1. Zr₅PS₄ [I4/m]: ML-r2SCAN meta-GGA net magnetic moment μ 0.000 μB per atom
2. Al₂CaCl₈ [C2/c]: ML-r²SCAN + SOC r2SCAN band gap with spin-orbit coupling 6.07 eV
3. Y₃TaO₇ [Cmcm]: ML-r2SCAN meta-GGA pressure derivative of the band gap -5 meV/GPa
4. CrTiF₆ [P1̄]: ML-r²SCAN+U first-moment Debye temperature 600 K
5. La3NiGa3Ge2 [P-62m]: ML-r2SCAN meta-GGA reflectivity at the dip 52.3 %
6. NiPtSe4 [P2/m]: ML-r²SCAN+rVV10 ε′(633 nm) -0.6
7. AgGa3P2Te2 [P-4m2]: ML-r²SCAN+rVV10 predicted smallest valence-to-conduction band separation at the same k-point 0.51 eV
8. Na4Al3Si3HO12 [P-43n]: ML-HSE06 hybrid DFT predicted smallest valence-to-conduction band separation at the same k-point 6.17 eV